Approximate values: calculated results with some random noise added.

In this work, the trap level Et − Ev (0/2−) for F incorporated on the O sublattice neighboring Cl incorporated on the O sublattice (F_O–Cl_O) in baddeleyite (zirconium dioxide) at the approximate HSE06 hybrid DFT level is 5.31 eV.
System: a Σ5(210) grain boundary in Rh with O in hole 1; functional: approximate r2SCAN meta-GGA; mean segregation energy ΔE_seg per point defect: -1.54 eV.
The approximate r2SCAN meta-GGA value of the trap level Et − Ev (+/−) for Na incorporated on the Cu sublattice neighboring Cl incorporated on the O sublattice (Na_Cu–Cl_O) in cuprite (copper(I) oxide) (remark: Cl_O–Na_Cu(-1) has rearranged away from the named sites) is about -0.04 eV.
For the Ru (10-11) GB with one vacancy at the open site and one at the compressed site (2× supercell), the approximate r2SCAN meta-GGA mean segregation energy ΔE_seg per point defect is about -0.07 eV.
With exchange and correlation described by approximate r2SCAN meta-GGA, the W_sep (unrelaxed) for a Ti3Rh electrode on a-Al2O3 (remark: a learned potential made the glass) is 3.6 J m-2.
The approximate r2SCAN meta-GGA number for the dopant energy at the interface relative to that in bulk Si0.75Ge0.25 of boron occupying Ge or Si lattice sites at the interface of Si0.75Ge0.25 on (110)-oriented silicon (1.19×10¹⁴ cm⁻²) (remark: the alloy is an ordered stand-in) is about 0.03 eV.
Note that the approximate HSE06 hybrid DFT highest solute-jump saddle-point energy Esp for the F–vacancy pair moving on the O sublattice in rhombohedral LAO (q=+1) (remark: At the highest saddle the closed shell isn't the lowest electronic state) is 3.0 eV.
The approximate HSE06 hybrid DFT prediction for the E_bind (Fermi energy at the valence band edge, positive if bound) of a Te vacancy neighboring Cl incorporated on the Te sublattice (V_Te–Cl_Te) in cubic cadmium telluride is -0.84 eV.
